Estimates, from a fitted model

Columns: ML-estimated fundamental band gap [eV]; ML-estimated volume per atom [Å³]; ML-estimated bulk modulus [GPa]; ML-estimated Debye temperature [kelvins]
Co<sub>0.45</sub>Zn<sub>2.55</sub>BrO<sub>0.396</sub>: 2.16 19.42 47.9 219
Ge4In2YIr4: 0.27 18.11 159 289
Ga<sub>2</sub>SnZnSe<sub>6</sub>: 2.06 25.8 36.8 224
TmCdI<sub>5</sub>: 3.15 39.9 14.2 111
LiNb<sub>2.95</sub>Ta<sub>0.05</sub>O<sub>8</sub>: 3.76 11.33 117 478
rhombohedral TlYTe<sub>2</sub> (R-3m): 1.05 33.6 32.7 166
triclinic RbBi<sub>2</sub>Cl<sub>7</sub> (P-1): 3.34 28.9 19.0 145
MnSr<sub>1.8</sub>Co<sub>0.2</sub>O<sub>4</sub>: 1.31 12.85 130 450
Na<sub>2</sub>TiGe<sub>3</sub>O<sub>9</sub>: 3.78 12.45 81 478
SnS<sub>0.57</sub>Se<sub>0.43</sub>: 0.98 25.3 36.7 203
KAsCO<sub>2</sub>F<sub>3</sub>: 5.53 15.36 15.2 226
tetragonal In<sub>0.34</sub>Ga<sub>0.66</sub>CuSe<sub>0.12</sub>S<sub>1.88</sub> (I-42d): 1.94 19.79 79 312
As0.92Sb0.08Cl3: 4.15 28.9 8.0 147
Sm<sub>3</sub>Gd(SO)<sub>3</sub>: 2.82 18.74 101 325
Ir<sub>1.96</sub>I<sub>0.04</sub>Sn<sub>3</sub>Se<sub>3</sub>: 0.46 22.5 106 257
MgZn<sub>2</sub>Sb<sub>2</sub>: 0.30 24.0 48.4 229
RbTbAg2S3: 2.31 24.0 46.6 218
Sc<sub>2</sub>B(PO<sub>4</sub>)<sub>3</sub>: 6.61 12.51 77 585
Tl<sub>2</sub>Sr<sub>3</sub>Te<sub>4</sub>: 1.96 36.1 28.2 156
SrBiS2I: 1.55 29.6 33.0 179
K<sub>4</sub>Tm<sub>2</sub>Cr<sub>2</sub>O<sub>11</sub>: 2.32 15.66 54 325
Mg<sub>2.88</sub>Be<sub>0.12</sub>As<sub>2</sub>: 1.93 22.4 54 328
W<sub>0.9</sub>Mo<sub>0.1</sub>Se<sub>2</sub>: 1.60 20.2 49.6 236
RbZrAg3S3Te: 1.91 27.3 24.8 157
CaReH<sub>9</sub>: 3.81 9.06 29.4 371
SmNb<sub>0.95</sub>Ta<sub>0.05</sub>O<sub>4</sub>: 4.78 12.91 160 420
Ba<sub>3</sub>Sb<sub>2</sub>Se<sub>7</sub>: 1.42 31.0 31.4 184
K<sub>2</sub>LiYF<sub>6</sub>: 10.58 14.59 44.1 369
Sc<sub>2</sub>NiS<sub>4</sub>: 1.19 18.89 77 371
BaAl<sub>2</sub>Zn<sub>2</sub>In<sub>2</sub>Se<sub>9</sub>: 2.55 26.4 38.7 223
Al0.25Cr4Ga0.75AgS8: 1.58 18.19 94 329
Rb2ReH9: 5.51 13.66 14.6 204